These calculated values have been blurred a little, so none is exact

* monoclinic hafnium(IV) oxide, (La_Hf–Sc_Hf) defect complex: approximate DFT-HSE06 (remark: the host may rearrange around La_Hf–Sc_Hf(0)) E(0/-2) - E_VBM 1.43 eV